Within ML-r²SCAN, a Nb6Au7(11-26) slab (No. 166) is found to have a surface formation energy of 1.78 J m-2.
amorphous Si79Y21 oxynitride with 40% N was studied in ML-r²SCAN (remark: a learned potential made the glass), where its formation energy equals -2.27 eV/atom.
Within ML-HSE06 with spin–orbit coupling, the AlAs1−xSbx (x = 0.5625)–Hg0.3125Cd0.6875S0.0625Te0.9375 heterointerface, (001) orientation, at the in-plane lattice constant of InP (remark: this method failed a lab check) is found to have a valence-band edge of AlAs0.4375Sb0.5625 above that of Hg0.3125Cd0.6875S0.0625Te0.9375 of -0.36 eV.
the β-Al0.5In0.25Ga1.25O3–β-Al1.25In0.25Ga0.5O3 heterointerface, (010) orientation, at the in-plane lattice constant of β-Al0.25Ga1.75O3 was studied in an ML model of a dielectric-dependent hybrid with spin–orbit coupling (remark: this method failed a lab check), where its conduction-band edge of β-Al1.25In0.25Ga0.5O3 above that of β-Al0.5In0.25Ga1.25O3 equals 0.53 eV.
a CsGaSF2(110) slab (No. 71) was studied in ML-r²SCAN, where its surface formation energy equals 0.17 J m-2.
Within ML-r²SCAN, a crystalline NbTaN2 gate electrode on a-HfO2, interfacial oxygen 7 nm⁻² (remark: a learned potential made the glass; this method failed a lab check) is found to have an effective gate work function φ_m,eff of 5.27 eV.
a BaGa4O7(001) slab (No. 15) (from the bulk band edges) was studied in ML-r²SCAN, where its VBM depth below vacuum equals 6.46 eV.
a La4Al(110) slab (No. 87) was studied in ML-r²SCAN, where its E_ad of F using r²SCAN equals -3.00 eV.
Within ML-r²SCAN, a KInS2(101) slab (No. 140) (from the bulk band edges) is found to have a VBM depth below vacuum of 5.55 eV.
Ba2Cd3Bi4 (No. 64) was studied in ML-r2SCAN+rVV10, where its bulk elastic modulus equals 40.3 GPa.
Cs migration by the vacancy mechanism in Cs2PbGe (I41/a) (charge: 2, path: the easiest) was studied in ML-r2SCAN on a learned potential's paths, where its barrier height for migration equals 0.31 eV.
the PbTiO3–KNbO3 heterointerface, (001) orientation, at the in-plane lattice constant of LaAl0.25Sc0.75O3 was studied in an ML model of a dielectric-dependent hybrid with spin–orbit coupling (remark: this method failed a lab check), where its valence-band edge of PbTiO3 above that of KNbO3 equals 0.95 eV.
the baddeleyite-structured HfO2(111)–Ce(111) interface was studied in ML-r2SCAN+rVV10 (remark: this method failed a lab check), where its work of separation (WoS) equals 1.71 J m-2.
Within ML-r²SCAN, ZrTi3O8 (C2/c) (remark: without LO-TO splitting) is found to have a highest Γ-point phonon frequency of 812 1/cm.
Within ML-HSE06 with spin–orbit coupling, the GaSb–In0.4375Ga0.5625As0.75Sb0.25 heterointerface, (001) orientation, at the in-plane lattice constant of InAs (remark: this method failed a lab check) is found to have a conduction-band edge of In0.4375Ga0.5625As0.75Sb0.25 above that of GaSb of -0.72 eV.
Within ML-r2SCAN with hybrid band edges, amorphous Zn0.8Si0.2O1.2 on 4H-SiC (remark: a learned potential made the glass; this method failed a lab check) is found to have a conduction band discontinuity (barrier for electrons) of -0.98 eV.